Estimated by a model fitted to DFT

ML-estimated HSE06 gives a pair made of a substitutional C impurity at the Hf site and a substitutional Fe impurity at the Hf site in baddeleyite-type HfO₂ (remark: shallow levels aren't counted) a charge-state transition level (-2/-4) referenced to the VBM of 4.55 eV.

ML-predicted HSE06 gives a pair made of a substitutional Sb impurity at the Si site and an interstitial Cu atom in 4H-CSi (remark: shallow levels aren't counted) a charge-state transition level (+2/0) referenced to the VBM of 2.12 eV.

surrogate HSE06 gives a vacancy of Ga next to interstitial O in wurtzite GaN (P63mc) a pair binding energy for neutral defects (positive if bound) of 2.42 eV.

ML-estimated HSE06 predicts that a pair made of a substitutional Be impurity at the Al site and an interstitial Be atom in α-Al₂O₃ (R3̄c) (remark: shallow levels aren't counted) has a charge-state transition level (+3/+1) under the CBM of 8.05 eV.

ML-HSE06 gives a pair made of a substitutional Ge impurity at the Si site and a substitutional Na impurity at the Si site in α-quartz O₂Si (P3₂21) (remark: shallow levels aren't counted) a charge-state transition level (+2/+1) referenced to the VBM of 0.31 eV.